Approximate values from a learned model

When a substitutional Mg impurity at the In site in ordered In₀.₂Al₀.₈Sb (space group Imm2) is calculated with ML-r2SCAN+rVV10 with HSE06 band edges (remark: further charges may be stable), the E(-1/0) - E_VBM is 0.0 eV.
When amorphous 83.7HfO₂-8.1P₂O₅-8.1B₂O₃ (mol%) is calculated with ML-r2SCAN+rVV10 (remark: a learned potential made the glass), the formation energy per atom (E_form) is -3.4 eV per atom.
When the (110) surface of Cu2ZnGeSe4 (space group Pmn21) (from the bulk band edges) is calculated with ML-DFT (r2SCAN), the E_vac − E_VBM is 4.8 eV.
When the GaAs₁₋ₓSbₓ (x = 0.6875)/In₀.₈₇₅Al₀.₁₂₅As₀.₅₆₂₅Sb₀.₄₃₇₅ interface, strained to GaSb (110) is calculated with ML-HSE06 + spin-orbit coupling (remark: this method failed a lab check), the hole barrier from GaAs₀.₃₁₂₅Sb₀.₆₈₇₅ into In₀.₈₇₅Al₀.₁₂₅As₀.₅₆₂₅Sb₀.₄₃₇₅ is 0.1 eV.
When the Ga_Cu–Cu_Ga double antisite in GaCuAl₂O₄ (space group P-6m2) (charge: 0) is calculated with ML-DFT (r2SCAN), the total energy change on exchanging the positions of two nearby atoms is 2.8 eV.
We ran ML-r2SCAN+rVV10 on BaZnF₄(010) on Ba₂In₂O₅(100) (remark: this method failed a lab check) and found that its separation work is 1.0 J/m².
We ran ML-DFT (r2SCAN) on the (0001) face of YAu₃O₆ (space group P-3m1) and found that its E_vac − E_VBM is 6.9 eV.
When the AlₓGa₁₋ₓSb (x = 0.9375)/Al₀.₈₇₅Ga₀.₁₂₅As₀.₃₁₂₅Sb₀.₆₈₇₅ interface, strained to GaSb (110) is calculated with ML-HSE06 + spin-orbit coupling (remark: this method failed a lab check), the hole barrier from Al₀.₉₃₇₅Ga₀.₀₆₂₅Sb into Al₀.₈₇₅Ga₀.₁₂₅As₀.₃₁₂₅Sb₀.₆₈₇₅ is 0.1 eV.
When amorphous W₀.₉Lu₀.₁O₁.₆₃₉N₀.₈₀₇ is calculated with ML-DFT (r2SCAN) (remark: a learned potential made the glass), the static dielectric constant is 16.
When the (11-20) surface of LiMnSb (space group P63/mmc) (from the bulk band edges) is calculated with ML-hybrid DFT (HSE06), the E_vac − E_VBM is 4.4 eV.
When LuRhSn (space group Pnma) is calculated with ML-DFT (r2SCAN), the plasma energy is 3.5 eV.
When Hf8V11P4Au3C12 (space group Pnma) is calculated with ML-DFT (r2SCAN), the plasma energy is 1.9 eV.